Ca2(BO3)Br (P-3m1) by ML-DFT (r2SCAN) => shear modulus 26.6 GPa
BeCdCuNi2Hg (F222) by ML-DFT (r2SCAN) => shear modulus 40.4 GPa
K3CdO4 (Pmn21) by ML-r2SCAN+U => shear modulus 11.8 GPa
CrPt4Al (P4/mmm) by ML-DFT (r2SCAN) => shear modulus 89 GPa
Zn2Cr8Co5B2 (Amm2) by ML-DFT-PBEsol => shear modulus 113 GPa
SiNi3Pt2Rh (Fm-3m) by ML-DFT (r2SCAN) => shear modulus 83 GPa
NaLi2Ag6P3Se12 (P-1) by ML-DFT (r2SCAN) => shear modulus 10.0 GPa
AgVO(AsO4) (C2/c) by ML-r2SCAN+U => shear modulus 50 GPa
Yb3Mg4Ga10Sn9 (R-3m) by ML-DFT (r2SCAN) => shear modulus 28.7 GPa
In6Sn (R-3) by ML-DFT (r2SCAN) => shear modulus 7.2 GPa
K5AuO4 (C2/m) by ML-r2SCAN+rVV10 => shear modulus 17.1 GPa
SrCa2Y6O12 (P-6) by ML-DFT (r2SCAN) => shear modulus 65 GPa
ordered K1.5Na0.5ZnSi7.5Sn2.5 (P2_12_12_1) by ML-DFT (r2SCAN) => shear modulus 36.5 GPa
Sc5InSi2 (I4/mcm) by ML-DFT (r2SCAN) => shear modulus 53 GPa
Na4SrCa2MnF12 (Pm) by ML-DFT (r2SCAN) => shear modulus 28.1 GPa
Au8GeSb2 (C2/m) by ML-DFT (r2SCAN) => shear modulus 15.3 GPa
Ca2InSe (Cmcm) by ML-r2SCAN+rVV10 => shear modulus 26.2 GPa
CsZn2Si3Pt5Au4 (P-1) by ML-DFT (r2SCAN) => shear modulus 19.6 GPa
Sc11Al3Zn6In3Ru12 (R-3m) by ML-DFT (r2SCAN) => shear modulus 56 GPa
SrPd4As6 (C2/c) by ML-DFT (r2SCAN) => shear modulus 43.5 GPa
VMo14In (P4/mmm) by ML-DFT (r2SCAN) => shear modulus 110 GPa
Np2Mo3As4 (P2_1/c) by ML-DFT (r2SCAN) => shear modulus 65 GPa
Hf3Ca3Ag8Sb2 (Pm-3m) by ML-r2SCAN+rVV10 => shear modulus 27.2 GPa
SrBa2Zn2Mg2 (R-3m) by ML-DFT (r2SCAN) => shear modulus 6.7 GPa